Li2ZnTaS4 (P-42m), (100) surface by ML-DFT (r2SCAN) -> ionization potential (IP) 4.17 eV
melt-quenched amorphous B39C61 (density 2.207 g/cm³) by ML-r2SCAN+rVV10 (remark: a learned potential made the glass) -> elastic modulus 258 GPa